Learned estimates of DFT results for materials that may not exist

## GaPd2Y8 in P4/mmm
ML-r2SCAN results
mean sound speed: 2.3 km/s

## LaPt4Te8 in R-3m
ML-r²SCAN+rVV10 results
mean sound speed: 1.8 km/s

## Al2AuBi2SbV18 in P63/mmc
ML-r2SCAN results
mean sound speed: 3.1 km/s

## BaIn6Ge in P4/mmm
ML-r2SCAN results
mean sound speed: 1.6 km/s

## Ir2MnRh2Zn3 in P4/mmm
ML-r2SCAN results
mean sound speed: 2.9 km/s

## Bi2SeTe2 in P21/m
ML-r²SCAN+rVV10 results
mean sound speed: 1.4 km/s

## Ba2Cu2NbO8Sm in I4/mcm
ML-r2SCAN results
mean sound speed: 3.8 km/s

## CdGa2Mo2 in P63/mmc
ML-r2SCAN results
mean sound speed: 3.1 km/s

## C8H2V2S6 in P-1
ML-r²SCAN+rVV10 results
mean sound speed: 2.6 km/s

## CaGa3Sr9 in C2
ML-r2SCAN results
mean sound speed: 2.0 km/s

## FeGeRh4Ru2 in P4/mmm
ML-r2SCAN results
mean sound speed: 3.6 km/s

## O4Zn3 in Fd-3m
ML-r²SCAN+U results
mean sound speed: 3.1 km/s

## Al2CoTi in Fm-3m
ML-r2SCAN results
mean sound speed: 4.7 km/s

## MnSb2Se4 in R-3m
ML-r²SCAN+rVV10 results
mean sound speed: 2.1 km/s

## Al2NiPdSi2 in P3
ML-r2SCAN results
mean sound speed: 3.9 km/s

## Ca2GaSnAs in P21/m
ML-r²SCAN+rVV10 results
mean sound speed: 2.5 km/s

## ordered Ba0.25Ca0.75S in P4/mmm
ML-r2SCAN results
mean sound speed: 3.7 km/s

## K3Bi5(PO4)6 in C2/c
ML-r2SCAN results
mean sound speed: 2.8 km/s

## Sc2Pt3Au5 in R3
ML-r2SCAN results
mean sound speed: 1.8 km/s

## Co6GeSi in P4/mmm
ML-r2SCAN results
mean sound speed: 3.8 km/s

## copper(II) pyroarsenate in P21
ML-r2SCAN results
mean sound speed: 3.1 km/s

## NiPtAuIn in Pmmm
ML-r2SCAN results
mean sound speed: 2.3 km/s

## CCuNiY2 in P4/mmm
ML-r2SCAN results
mean sound speed: 3.4 km/s

## Al2TlAg3At2S4 in C2/m
ML-r2SCAN results
mean sound speed: 1.4 km/s

## AlAs4Cu in P41
ML-r²SCAN+rVV10 results
mean sound speed: 3.0 km/s

## GaNi2Y in P4/mmm
ML-r2SCAN results
mean sound speed: 2.7 km/s

## Fe3Cu3Si3MoRh2 in Pmmm
ML-r2SCAN results
mean sound speed: 3.4 km/s

## GaSiV4 in I422
ML-r2SCAN results
mean sound speed: 4.7 km/s

## Al4MnW2 in I-4m2
ML-r2SCAN results
mean sound speed: 3.8 km/s

## F6OSr2Ti in Cc
ML-r2SCAN results
mean sound speed: 3.1 km/s

## Mo6O17Tl in P-3m1
ML-r²SCAN+U results
mean sound speed: 3.2 km/s

## CaGe6Zn in P4/mmm
ML-r2SCAN results
mean sound speed: 2.9 km/s